Machine-learning estimates for real and hypothetical materials (not first-principles results)

ML-r2SCAN with hybrid band edges run on gallium nitride/a-TaO1.82N0.45 interface (remark: a learned potential made the glass; this method failed a lab check) finished: conduction-band offset ΔEc (Ta1O1.82N0.45 minus GaN) = 0.81 eV
ML-r2SCAN with hybrid band edges run on gallium nitride/a-Ba0.9Ti0.1O1.1 interface (remark: a learned potential made the glass; this method failed a lab check) finished: conduction-band offset ΔEc (Ba0.9Ti0.1O1.1 minus GaN) = 0.93 eV
ML-r2SCAN with hybrid band edges run on InAlAs2/a-Ga0.6La0.4O0.91N0.39 interface (remark: a learned potential made the glass; this method failed a lab check) finished: conduction-band offset ΔEc (Ga0.6La0.4O0.91N0.39 minus InAlAs2) = 0.82 eV
ML-r2SCAN with hybrid band edges run on 4H-SiC/a-Sn0.9Al0.1O1.95 interface (remark: a learned potential made the glass; this method failed a lab check) finished: conduction-band offset ΔEc (Sn0.9Al0.1O1.95 minus 4H-SiC) = -1.85 eV